Estimated by a model fitted to DFT

| Crystal | Method | Remark | W<sub>sep</sub> [J/m²] |
|---|---|---|---|
| P4/mmm K2PtCl4 (001) covered by Im-3m Nb (100) | ML-estimated r2SCAN+rVV10 | this method failed a lab check: work of separation | 2.2 |